Neural-network predictions for real and hypothetical materials:

With ML-r²SCAN+rVV10 with HSE06 band edges, we obtain for cubic CoSi2(111)/trigonal MgBe2N2(10-11) (remark: this method failed a lab check) a φBn of 3.61 eV.
Calculations on fcc Pt(111)/monoclinic LaTaO4(100) with ML-r²SCAN+rVV10 with HSE06 band edges (remark: this method failed a lab check) yield a φBn of 1.86 eV.
Calculations on P42/mnm MoO2(100) on R3m Sb2TeSe2(0001) with ML-r²SCAN+rVV10 with HSE06 band edges (remark: this method failed a lab check) yield a φBn of 0.57 eV.
Calculations on P63/mmc Sr(0001) on P2/c MgWO4(010) with ML-r²SCAN+rVV10 with HSE06 band edges (remark: this method failed a lab check) yield a φBn of 0.35 eV.
With ML-r²SCAN+rVV10 with HSE06 band edges, we obtain for I4/mmm NbGa3(101) on P42/mnm GeO2(110) (remark: this method failed a lab check) a φBn of 0.39 eV.
With ML-r²SCAN+rVV10 with HSE06 band edges, we obtain for hexagonal Zr5Al3C(10-10)/hexagonal InN(0001)A (remark: this method failed a lab check) a φBn of -0.71 eV.
Calculations on cubic TiN(100)/orthorhombic LaYO3(001) with ML-r²SCAN+rVV10 with HSE06 band edges (remark: this method failed a lab check) yield a φBn of 2.35 eV.
Calculations on Td-WTe2(001)/rhombohedral ZnTiO3(0001) with ML-r²SCAN+rVV10 with HSE06 band edges (remark: this method failed a lab check) yield a φBn of 2.67 eV.
Calculations on hexagonal Ta2GaC(0001)/cubic BaZrO3(100), coincidence cell 2 with ML-r²SCAN+rVV10 with HSE06 band edges (remark: this method failed a lab check) yield a φBn of 0.80 eV.
With ML-r²SCAN+rVV10 with HSE06 band edges, we obtain for hexagonal Pt2B(0001)/rhombohedral Bi2Te3(0001), coincidence cell 2 (remark: this method failed a lab check) a φBn of -0.65 eV.
With ML-r²SCAN+rVV10 with HSE06 band edges, we obtain for tetragonal Mo5Si3(110)/proustite Ag3AsS3(11-20) (remark: this method failed a lab check) a φBn of 1.23 eV.
With ML-r²SCAN+rVV10 with HSE06 band edges, we obtain for cubic ScPt3(110)/cubic Ar(110) (remark: this method failed a lab check) a φBn of 3.39 eV.
Calculations on hexagonal Nb4AlC3(0001)/trigonal CaI2(0001) with ML-r²SCAN+rVV10 with HSE06 band edges (remark: this method failed a lab check) yield a φBn of 0.95 eV.
With ML-r²SCAN+rVV10 with HSE06 band edges, we obtain for I4/mcm CuAl2(101) on Pmc21 AlGaN2(110) [wurtzite (10-10)], fit 2 (remark: this method failed a lab check) a φBn of 1.76 eV.
With ML-r²SCAN+rVV10 with HSE06 band edges, we obtain for rhombohedral Y2C(0001)/β-BaO2H2(10-1) (remark: this method failed a lab check) a φBn of 1.14 eV.
With ML-r²SCAN+rVV10 with HSE06 band edges, we obtain for cubic LaTe(100)/cubic GaAs(110) (remark: this method failed a lab check) a φBn of 0.69 eV.
Calculations on body-centered tetragonal In(101)/tetragonal TlInTe2(211) with ML-r²SCAN+rVV10 with HSE06 band edges (remark: this method failed a lab check) yield a φBn of 0.24 eV.
With ML-r²SCAN+rVV10 with HSE06 band edges, we obtain for 1T-PdTe2(0001)/orthorhombic Si2N2O(010) (remark: this method failed a lab check) a φBn of 4.63 eV.
Calculations on TiSi2(111) (Fddd)/rhombohedral LaAlO3(10-14) with ML-r²SCAN+rVV10 with HSE06 band edges (remark: this method failed a lab check) yield a φBn of 1.20 eV.
With ML-r²SCAN+rVV10 with HSE06 band edges, we obtain for cubic ZrMo2(110)/δ-ZnCl2(010) (remark: this method failed a lab check) a φBn of 1.29 eV.
Calculations on fcc Cu(100)/rhombohedral InGaZnO4(11-20) with ML-r²SCAN+rVV10 with HSE06 band edges (remark: this method failed a lab check) yield a φBn of 0.32 eV.
With ML-r²SCAN+rVV10 with HSE06 band edges, we obtain for tetragonal Cr5B3(001)/tetragonal Sr4As2O(001) (remark: this method failed a lab check) a φBn of 0.03 eV.
Calculations on trigonal SiTe2(0001)/cubic GeTe(100) with ML-r²SCAN+rVV10 with HSE06 band edges (remark: this method failed a lab check) yield a φBn of 0.55 eV.
With ML-r²SCAN+rVV10 with HSE06 band edges, we obtain for Pnma Ni2Si(001) on C2/m Sc2Si2O7(110) (remark: this method failed a lab check) a φBn of 1.73 eV.